Surrogate-model predictions

Task: estimate the ML-predicted r2SCAN+rVV10 result for the CsCl-type PrCd (100)/α-MoGe₂ (100) interface.
Answer: work per unit area to separate the interface into two free surfaces 3 J/m²